Estimates, from a fitted model

Short answer: ML-estimated Debye temperature of CGaTi3 is 603 K.

Product: LiCl0.95Br0.05
ML-estimated Debye temperature: 417 K